ML-r2SCAN+rVV10 gives melt-quenched amorphous Hf–La–Ta–Ca–O (14 at.% Hf, 8.4 at.% La, 7.7 at.% Ta, 4.9 at.% Ca and 64.9 at.% O) (remark: a learned potential made the glass) a mass density ρm of 7.57 g/cm^3.

ML-r²SCAN predicts that the (111) surface of ZrSc [Pm-3m] has a work function φ of 3.53 eV.

ML-r²SCAN gives amorphous Sr57Ge43 oxide (remark: a learned potential made the glass) a static dielectric constant of 11.3.

ML-r²SCAN predicts that Sn and Ru on each other's sites in RuSn [Pnma] (charge: 0) has an energy cost of swapping two nearby atoms of 2.24 eV.

ML-r²SCAN predicts that MnNi2Ga3 [P-3m1] has a shear modulus G of 43.9 GPa.

ML-r2SCAN+rVV10 with HSE06 band edges predicts that P-62m CaP(10-10) on Pm-3m TlCl(110), fit 2 has a ΔEv (film relative to the substrate) of 2.06 eV.

ML-HSE06 predicts that AlV₃O₆ [P3̄m1, No. 164] has an estimated VBM–CBM gap of 2.40 eV.

ML-r²SCAN predicts that NaAgMoS4 [P21/c] (remark: without LO-TO splitting) has a top zone-centre optical mode of 485 cm⁻¹.

ML-r²SCAN predicts that Ga₂Co₃CrTa₂As [C222, No. 21] has an estimated VBM–CBM gap of 0.55 eV.

ML-r2SCAN and r2SCAN+rVV10 gives SnAl₂Br₈ [C2/m, No. 12] an electronic part of the relative permittivity (εel) of 3.40.

ML-r²SCAN gives Sn₄Ru [I4/mmm, No. 139] a bare plasma frequency ωpl of 4.87 eV.

ML-r²SCAN predicts that Be₇MgO₈ [P2/c, No. 13] has a heat of formation of -2.90 eV/atom.

ML-r²SCAN predicts that LaZrVO [P4/nmm] has a bare plasma frequency ωpl of 3.06 eV.

ML-r2SCAN+rVV10 predicts that ScNa₃I₄Br₂ [C2, No. 5] has an effective mass (holes) of 1.60 mₑ.

ML-r²SCAN gives CuCoY₂C [P4/mmm, No. 123] a shear modulus G of 59 GPa.

ML-r²SCAN gives Ca₄Sb₆O₁₉ [I23, No. 197] (remark: without LO-TO splitting) a top zone-centre optical mode of 781 cm⁻¹.